Surrogate-model predictions

Within estimated r²SCAN+rVV10, TiAlN2(001) [P4/mmm] [rock salt (100)] deposited on NiGe(101) [Pnma] is found to have a work of separation of 2.54 J/m².
I4/mmm K2HgO2(001) on I-42d ZnSnP2(100) was studied in estimated r²SCAN+rVV10, where its work of separation equals 0.55 J/m².
Within estimated r²SCAN+rVV10, V(111) [Im-3m] deposited on Ta3AlC2(0001) [P63/mmc] is found to have a work of separation of 4.75 J/m².
P212121 Ag2GeO3(001) on Fd-3m Y2Ti2O7(100) was studied in estimated r²SCAN+rVV10, where its work of separation equals 1.42 J/m².
Within estimated r²SCAN+rVV10, ScRh3(111) [Pm-3m] deposited on PrHg(110) [Pm-3m] is found to have a work of separation of 3.03 J/m².
I4/mmm Gd2BiO2(101) on P-3m1 TiS2(0001) was studied in estimated r²SCAN+rVV10 (remark: this method failed a lab check: work of separation), where its work of separation equals 1.16 J/m².
Within estimated r²SCAN+rVV10, SiO2(101) [P41212] deposited on MnF2(100) [P42/mnm] is found to have a work of separation of 1.83 J/m².
Within estimated r²SCAN+rVV10, Mo(100) [Im-3m] deposited on V5Si3(110) [I4/mcm] is found to have a work of separation of 5.01 J/m².
F-43m AlP(100) on Amm2 KNbO3(100) was studied in estimated r²SCAN+rVV10, where its work of separation equals 1.07 J/m².
Pd2Si(11-21) [P-62m] deposited on La4Ti3O12(01-12) [R-3] was studied in estimated r²SCAN+rVV10 (remark: this method failed a lab check: work of separation), where its work of separation equals 1.35 J/m².
Ni3P(100) [I-4] deposited on CsF(100) [Fm-3m] was studied in estimated r²SCAN+rVV10 (remark: this method failed a lab check: work of separation), where its work of separation equals 0.62 J/m².
Within estimated r²SCAN+rVV10, Zr3Te(101) [I-4] deposited on ZnGeAs2(101) [I-42d] (remark: this method failed a lab check: work of separation) is found to have a work of separation of 2 J/m².